# Estimates from a network trained on simulations for known or invented materials (not first-principles results)

formula, space group, theory, effective hole mass along the crystallographic c axis [m0]
LiSrInF6, "P4_2/m, No. 84", ML-r²SCAN, 14.8
Cd4OF6, "P4_2/nmc, No. 137", ML-r2SCAN+U, 8.5
Rb8NpU6PaN16, P2/c, ML-r²SCAN, 12.5
thallium(I) tellurite, "P-3, No. 147", ML-r²SCAN, 1.81
Rb3AlP2, P21/c, ML-r2SCAN+rVV10, 2.65
MgIn2F8, I-4, ML-r²SCAN, 13.4
Cs2BaSiO4, "R3m, No. 160", ML-r²SCAN, 6.2
C21H30AgF6La, R3, ML-r2SCAN+rVV10, 9.4
wurtzite boron antimonide, -, ML-r²SCAN, 0.51
K2CuAuBr6, I4/mmm, ML-r2SCAN+rVV10, 0.90
RbPaF6, "R-3, No. 148", ML-r2SCAN+rVV10, 6.9
TlScSCl6, P312, ML-r2SCAN+rVV10, 1.63
KGeSbTe3, "P2_1/m, No. 11", ML-r2SCAN+rVV10, 1.49
AgTmTe2, "R-3m, No. 166", ML-r2SCAN+rVV10, 0.43
Ba4Li4Ti3Ru3O18, "P-1, No. 2", ML-r²SCAN, 5.5
PbZnO3, "R3c, No. 161", ML-r²SCAN, 2.93